| formula | space group | method | remark | result |
|---|---|---|---|---|
| amorphous Bi45La41Zr14 oxide | - | ML-r2SCAN+rVV10 | a learned potential made the glass | modulus of elasticity 59 GPa |
| monolayer GeSe on Pt(100) | - | ML-r2SCAN+rVV10 | - | Wad (unrelaxed) 3.01 J/m2 |
| Ra3TiS5 | I4/mcm, No. 140 | ML-r2SCAN+rVV10 | - | mh* 0.88 m_0 |
| Tl2CaF8 | C2/m | ML-r2SCAN meta-GGA | - | shear modulus G 23.0 GPa |
| GaTaO4 (gallium tantalate) | P2/c, No. 13 | ML-HSE06 hybrid DFT | - | electronic dielectric constant 4.35 |
| rhombohedral PtTe(0001) contact to 6H SiC(10-10) | - | ML-r2SCAN+rVV10 with HSE06 band edges | this method failed a lab check | Schottky barrier Φn 1.46 eV |
| monolayer BiOBr on Cu(110) | - | ML-r2SCAN+rVV10 | - | Wad (unrelaxed) 0.55 J/m2 |
| Fr2MgW2O8 | P-1, No. 2 | ML-r2SCAN meta-GGA | - | mh* 12.6 m_0 |